Output of a DFT surrogate for real and hypothetical materials:

We ran ML-r2SCAN+rVV10 on Rb₂KTaSe₄ [I4̄2m] and found that its estimated minimum vertical gap between the valence and conduction bands is 2.4 eV.
When Al₇Se₉P [C2/m] is calculated with ML-SCAN, the estimated minimum vertical gap between the valence and conduction bands is 1.3 eV.
When SnGe3Se8O [P-3m1] is calculated with ML-HSE06, the estimated minimum vertical gap between the valence and conduction bands is 1.1 eV.
When CsAgZrSe2S [Cmcm] is calculated with ML-r2SCAN, the estimated minimum vertical gap between the valence and conduction bands is 0.9 eV.
When CdCaMgBr₆ [C2/c] is calculated with ML-r2SCAN+rVV10, the estimated minimum vertical gap between the valence and conduction bands is 3.9 eV.
We ran ML-HSEsol on TmTh2Pt2AgSn3 [P3m1] (remark: 4f levels left out) and found that its estimated minimum vertical gap between the valence and conduction bands is 0.9 eV.
When Ba₂Zn₂GaF₁₁ [P3₂] is calculated with ML-r2SCAN+U, the estimated minimum vertical gap between the valence and conduction bands is 5.9 eV.
When RbBiO₂ [C2/c] is calculated with ML-r2SCAN, the estimated minimum vertical gap between the valence and conduction bands is 2.5 eV.
We ran ML-r2SCAN on Ca2Ga2CuAgSe6 [C2/m] and found that its estimated minimum vertical gap between the valence and conduction bands is 0.9 eV.
When TlIr₄F₇ [Cm] is calculated with ML-r2SCAN, the estimated minimum vertical gap between the valence and conduction bands is 1.2 eV.
When LaP₃O₇ [R3̄c] is calculated with ML-HSE06, the estimated minimum vertical gap between the valence and conduction bands is 6.2 eV.
We ran ML-HSE06 on CsThAgSe₃ [Cmcm] and found that its estimated minimum vertical gap between the valence and conduction bands is 2.9 eV.
When ZnMoO₄ (zinc molybdenum oxide) [I222] is calculated with ML-r2SCAN, the estimated minimum vertical gap between the valence and conduction bands is 4.0 eV.
When Y15WO18(O2)7 [Cm] is calculated with ML-r2SCANh, the estimated minimum vertical gap between the valence and conduction bands is 2.2 eV.
We ran ML-r2SCAN+U on NaZrSr₂O₇ [C2] and found that its estimated minimum vertical gap between the valence and conduction bands is 2.6 eV.
We ran ML-r2SCAN+rVV10 on Cs3IBrF [P21/m] and found that its estimated minimum vertical gap between the valence and conduction bands is 4.4 eV.